At the ML-r2SCAN with HSE06's shift level, amorphous AsSbSeS (atomic ratio As:Sb:Se:S = 4:3:11:82) (remark: a learned potential made the glass; this method failed a lab check) shows an estimated Tauc bandgap Eg of 2.13 eV.

According to ML-r2SCAN with HSE06's shift, amorphous Ge15.1In9.7Al6.5Ti4.7O64 (remark: a learned potential made the glass; this method failed a lab check) has an estimated Tauc bandgap Eg of 3.95 eV.

At the ML-r2SCAN with HSE06's shift level, amorphous GeAsS (atomic ratio Ge:As:S = 21:59:20) (remark: a learned potential made the glass; this method failed a lab check) shows an estimated Tauc bandgap Eg of 0.95 eV.

At the ML-r2SCAN with HSE06's shift level, amorphous Zr37Si34Mo19Y10 oxide (remark: a learned potential made the glass; this method failed a lab check) shows an estimated Tauc bandgap Eg of 4.28 eV.

At the ML-r2SCAN with HSE06's shift level, amorphous AsSbTe (atomic ratio As:Sb:Te = 46:18:36) (remark: a learned potential made the glass; this method failed a lab check) shows an estimated Tauc bandgap Eg of 0.58 eV.

According to ML-r2SCAN with HSE06's shift, amorphous LaSbSe (atomic ratio La:Sb:Se = 48:19:33) (remark: a learned potential made the glass; this method failed a lab check) has an estimated Tauc bandgap Eg of 1.93 eV.

According to ML-r2SCAN with HSE06's shift, amorphous GeSeS (atomic ratio Ge:Se:S = 8:82:10) (remark: a learned potential made the glass; this method failed a lab check) has an estimated Tauc bandgap Eg of 1.60 eV.

According to ML-r2SCAN with HSE06's shift, amorphous Ti22.7Hf10.7O66.7 (remark: a learned potential made the glass; this method failed a lab check) has an estimated Tauc bandgap Eg of 4.11 eV.